Surrogate-model predictions

Calculations on a complex of a single Al atom replacing Hf and interstitial Cu at nearest-neighbour separation in monoclinic HfO2 with surrogate HSE06 yield a complex binding energy, Al_Hf(-1) + Cu_i(-1) → Al_Hf–Cu_i(-2) of 0.47 eV.
Calculations on H migration by the interstitial mechanism in TiO2 (I41/amd) (anatase, charge -1) with surrogate HSE06 yield a migration barrier of 0.8 eV.
With surrogate r2SCAN, we obtain for interstitial B atoms with charge -1 in quartz-type GeO2 an activation energy for migration of 2.01 eV.
With estimated HSE06, we obtain for substitutional Ca on the Zr site adjacent to substitutional Li on the Zr site in monoclinic ZrO2 (P21/c) a binding energy (positive if they attract) (Ca_Zr(-2) + Li_Zr(-1) → Ca_Zr–Li_Zr(-3)) of 0.51 eV.
Calculations on a complex of Al at a Si site and substitutional Be on the Si sublattice in β-Si3N4 with ML-predicted HSE06 (remark: shallow levels aren't counted) yield a -2/-3 thermodynamic level (from VBM) of 2.49 eV.
Calculations on a carbon atom at an interstitial site paired with a lithium interstitial in c-Si with ML-HSE06 yield a binding energy in the neutral charge state of 1.34 eV.
With ML-estimated HSE06, we obtain for the As_P-La_In complex in zinc-blende InP an energy released by the reaction As_P(0) + La_In(0) → As_P–La_In(0) of -0.04 eV.
Calculations on Si on Ga's site next to a vacancy of O in crystalline InGaZnO4, with Ga and Zn ordered in rows with ML-predicted HSE06 yield a binding energy with the Fermi level at the conduction band's bottom of -0.43 eV.
With ML-predicted HSE06, we obtain for the nearest-neighbour pair of substitutional Ga on the Si site and Ru on the Si sublattice in 4H-SiC a binding energy (positive if they attract) (Ga_Si(-1) + Ru_Si(+1) → Ga_Si–Ru_Si(0)) of 0.58 eV.
With ML-HSE06, we obtain for the C_Si substitutional defect directly beside interstitial Li in α-quartz SiO2 a neutral binding energy of 1.89 eV.
Calculations on interstitially diffusing Re in the +2 charge state in MgO (Fm-3m) (rock-salt) with ML-predicted HSE06 yield a diffusion barrier of 1.27 eV.
Calculations on mobile interstitial Re in charge state 0 in SiGe, ordered as zinc blende (the real alloy is random) with ML-r2SCAN yield a migration barrier of 1.33 eV.
With surrogate HSE06, we obtain for Cr on interstitial sites [+3] in BN (hexagonal) an energy barrier for diffusion (excluding formation) of 0.79 eV.
Calculations on interstitial hafnium diffusion in GaAs (F-43m) (zinc-blende, charge 0) with ML-predicted r2SCAN yield a kinetic barrier to long-range diffusion of 1.55 eV.
With ML-predicted HSE06, we obtain for the first-neighbour pair formed by Sb at a site normally held by Ga and Na at an interstitial site in wurtzite GaN a binding energy (positive if they attract) (Sb_Ga(+2) + Na_i(+1) → Sb_Ga–Na_i(+3)) of -0.96 eV.
With surrogate HSE06, we obtain for La_Zn bound to a nearest-neighbour Zn vacancy, q = -1 in ZnS (F-43m) (zinc-blende) a rate-limiting migration barrier of 1.8 eV.